A fitted model's guesses for materials that may not exist (not first-principles results).

Within ML-r²SCAN, Na3VOS3 [Cmc21] is found to have a strongest infrared line of 825 cm-1.